# Properties predicted by machine learning for materials that may not exist

| formula | symmetry | system | theory | remark | result |
|---|---|---|---|---|---|
| tetragonal ordered Cs₀.₅Na₀.₅SH | #87 | - | ML-DFT (r2SCAN) | - | hole mass 2.38 m_e |
| crystalline Al₃V/a-Al₂O₃ interface | - | - | ML-DFT (r2SCAN) | a learned potential made the glass; this method failed a lab check | effective work function 3.65 eV |
| monolayer MoSSe (S side down) on Mo(110) | - | - | ML-r²SCAN+rVV10 with HSE06 band edges | this method failed a lab check | electron barrier 0.65 eV |
| Pa2Ti2FeRe | R-3 | (21-34) surface | ML-DFT (r2SCAN) | - | adsorption energy of F by r2SCAN -2.71 eV |
| tetragonal Sr₂Pt₃AlSi₄ | #115 | - | ML-DFT (r2SCAN) | - | plasma frequency 4.90 eV |
| a-In₀.₆Te₀.₄O₁.₇ | - | - | ML-DFT (r2SCAN) | a learned potential made the glass | static dielectric constant 16.9 |
| rhombohedral LaGa₆HfO₁₂ | #148 | - | ML-DFT (r2SCAN) | - | phonon-limited resistivity at 300 K 55 μΩ cm |
| triclinic Y₂ZnTiO₆ | #1 | - | ML-DFT (r2SCAN) | - | electronic permittivity by r2SCAN 4.55 |